Estimates from a network trained on simulations for known or invented materials (not calculations):

Q: What does ML-r2SCAN meta-GGA give for Al2SeS2 (Imm2, no. 44)?
A: The phonon free energy F_ph(1000 K) is -302 meV atom⁻¹.

Q: What does ML-r²SCAN+U give for Fe2InMoO6 (P1, no. 1)?
A: The phonon free energy F_ph(1000 K) is -218 meV atom⁻¹.

Task: estimate the ML-r²SCAN+rVV10 result for K4CdIn2Sb2As2 (P-4m2, no. 115).
Answer: phonon free energy F_ph(1000 K) -505 meV atom⁻¹

Task: estimate the ML-r²SCAN+U result for Al3BiO6 (Pc, no. 7).
Answer: phonon free energy F_ph(1000 K) -164 meV atom⁻¹

Task: estimate the ML-r2SCAN meta-GGA result for Tm2Cu2In (P4/mbm, no. 127).
Answer: phonon free energy F_ph(1000 K) -492 meV atom⁻¹

Q: What does ML-r2SCAN meta-GGA give for LaAuIr (Pnma, no. 62)?
A: The phonon free energy F_ph(1000 K) is -553 meV atom⁻¹.

Task: estimate the ML-r2SCAN meta-GGA result for Y2Co12Si7Sn3Pt20 (Cmmm).
Answer: phonon free energy F_ph(1000 K) -399 meV atom⁻¹

Task: estimate the ML-r²SCAN+rVV10 result for Ag2MgSnS4 (R3m, no. 160).
Answer: phonon free energy F_ph(1000 K) -414 meV atom⁻¹